Surrogate-model predictions for materials that may not exist (not simulated directly).

| Crystal | Space group | System | Method | Remark | Result |
|---|---|---|---|---|---|
| MgAl4C5 | I4/m | - | ML-DFT-r2SCAN | - | bulk modulus 175 GPa |
| Rb$_2$TeI$_6$ | Fm$\bar{3}$m | - | ML-DFT-r2SCAN | - | electronic permittivity by r2SCAN 5.31 |
| Pd3Zn | Pm-3m | (111) surface | ML-RPBE | - | adsorption energy of CO by RPBE -1.52 eV |
| a-Nb$_{34}$B$_{24}$Te$_{42}$ | - | - | ML-r2SCAN+rVV10 | a learned potential made the glass | density 5.81 g/cm³ |
| NaMgScSe3 | R3m | Al on Mg's site | ML-DD-RSH-CAM | further charges may be stable | transition level above valence band (+1/0) 2.62 eV |
| β-(Al$_{0.75}$Ga$_{0.25}$)$_2$O$_3$/β-(Al$_{0.625}$Ga$_{0.375}$)$_2$O$_3$ heterostructure on a (001) β-Al$_{0.5}$Ga$_{1.5}$O$_3$ substrate | - | - | an ML model of a dielectric-dependent hybrid+SOC | this method failed a lab check | hole barrier from the first layer into the second -0.08 eV |
| Sr4Mg2Zn6N3 | C2/m | - | ML-DFT-r2SCAN | - | bulk modulus 50.4 GPa |
| Cu$_3$Nb | Pm$\bar{3}$m | interstitial Cu diffusion, path: the easiest | ML-r2SCAN on a learned potential's paths | - | migration barrier 0.13 eV |
| IrLiRb$_2$F$_6$ | Fm$\bar{3}$m | - | ML-DFT-r2SCAN | without LO-TO splitting | top optical phonon 545 cm-1 |
| InH$_3$ | Pnnm | at 300 K | ML-DFT-r2SCAN | - | isotopically pure lattice thermal conductivity 6.0 W/(m K) |
| amorphous 58.6SiO$_2$-14.9Ta$_2$O$_5$-26.4TiO$_2$ (mol%) | - | - | ML-DFT-HSE06 | a learned potential made the glass | estimated gap with tail states 4.71 eV |
| TiHf$_2$Si$_9$Ge$_4$O$_{32}$ | Cc | - | ML-DFT-r2SCAN | - | bulk modulus 91 GPa |